Estimates for ideal, clean interfaces

When YZn(100) covered by Ni3Ge(111) is calculated with estimated r2SCAN+rVV10, the work of separation (WoS) is 3.37 J m⁻².
We ran estimated r2SCAN+rVV10 on Cmc21 Si2N2O(110) on Pnma SrCaSn(100) and found that its work of separation (WoS) is 2.36 J m⁻².